Properties predicted by machine learning for possibly hypothetical materials:

compound & space group & functional & average electron effective mass [m0] \\
\hline
PrSn$_{7}$P$_{3}$O$_{17}$ & Fd-3m, cubic & ML-DFT-r2SCAN & 1.39 \\
Ba3Cu2Fe2O5S2 & I4/mmm & ML-DFT-r2SCAN & 18.4 \\
BaAg$_{2}$Br$_{4}$ & I-42d, tetragonal & ML-r2SCAN+rVV10 & 0.34 \\
Fr$_{2}$Rb$_{2}$Zr$_{2}$UCrO$_{12}$ & P2$_{1}$, monoclinic & ML-DFT-r2SCAN & 30 \\
Co3Sc4O6F6 & R3 & ML-r2SCAN+U & 15.8 \\
Se$_{2}$H$_{6}$Rb$_{3}$O$_{8}$P & P-1, triclinic & ML-r2SCAN+rVV10 & 3.0 \\
Sr$_{3}$Ti$_{3}$OsN$_{2}$O$_{16}$ & P-1, triclinic & ML-r2SCAN+U & 12.4 \\
VO(HSiO$_{4}$)·2H$_{2}$O & P2$_{1}$/c, monoclinic & ML-r2SCAN+U+rVV10 & 8.2 \\